Estimated by a model fitted to DFT

YPt3 (110)/HoHg (100) interface by surrogate r2SCAN+rVV10 => W_sep 4.44 J/m2
PaN (111)/TiW (110) [bcc (110)] interface by surrogate r2SCAN+rVV10 => W_sep 3.79 J/m2
Bi2S3 (100)/Rb2Se (110) interface by surrogate r2SCAN+rVV10 => W_sep 0.45 J/m2
VB2 (10-12)/NiSb (10-11) interface by surrogate r2SCAN+rVV10 => W_sep 3.76 J/m2
ThRh3 (110)/AlAs (100) interface by surrogate r2SCAN+rVV10 (remark: this method failed a lab check: work of separation) => W_sep 3.46 J/m2
P3121 IrGe4(10-10) on Pnma Nb2C(201) by surrogate r2SCAN+rVV10 => W_sep 3.57 J/m2
PdSb2 (110)/Pt (110) interface by surrogate r2SCAN+rVV10 => W_sep 3.27 J/m2
Pm-3m Ni3Si(110) on I23 Bi12GeO20(110) by surrogate r2SCAN+rVV10 (remark: this method failed a lab check: work of separation) => W_sep 1.83 J/m2
HfTe3 (001)/Tm (10-11) interface by surrogate r2SCAN+rVV10 => W_sep 2.3 J/m2
Th3N4 (0001)/cubic C (111) interface by surrogate r2SCAN+rVV10 => W_sep 3.32 J/m2
MgAg (100)/AlN (11-20) interface by surrogate r2SCAN+rVV10 (remark: this method failed a lab check: work of separation) => W_sep 1.67 J/m2
I4/mmm La2BiO2(103) on Pm-3m HfRu(111) by surrogate r2SCAN+rVV10 => W_sep 2.31 J/m2
Al (110)/BaZnF4 (010) interface by surrogate r2SCAN+rVV10 (remark: this method failed a lab check: work of separation) => W_sep 0.38 J/m2
Hf2S (0001)/YCu5 (10-10) interface by surrogate r2SCAN+rVV10 => W_sep 3.59 J/m2
TaB (001)/BaH2 (001) interface by surrogate r2SCAN+rVV10 (remark: this method failed a lab check: work of separation) => W_sep 1.53 J/m2
PdHg (110)/NbAs (103) interface by surrogate r2SCAN+rVV10 => W_sep 1.72 J/m2
P63/mmc Ti3SiC2(0001) on Pbam Ru5Si3(100) by surrogate r2SCAN+rVV10 => W_sep 5.2 J/m2
ZrIr3 (111)/HoRh (111) interface by surrogate r2SCAN+rVV10 => W_sep 3.79 J/m2
BiFeO3 (11-20)/Ga2Se3 (010) interface by surrogate r2SCAN+rVV10 => W_sep 1.25 J/m2
NbRu (101)/SrHg (110) interface by surrogate r2SCAN+rVV10 => W_sep 2.2 J/m2
Au (110)/A15 W (110) interface by surrogate r2SCAN+rVV10 => W_sep 4.12 J/m2
WSi2 (110) (molybdenum disilicide type)/Sn (100) interface by surrogate r2SCAN+rVV10 (remark: this method has passed no lab check, and failed one on pairs that react) => W_sep 1.76 J/m2
P63/mmc AuSn(10-10) on Pm-3m LaCd(100) by surrogate r2SCAN+rVV10 => W_sep 2.4 J/m2
Ni2Ge (100)/Nb3Si2 (111) interface by surrogate r2SCAN+rVV10 => W_sep 3.57 J/m2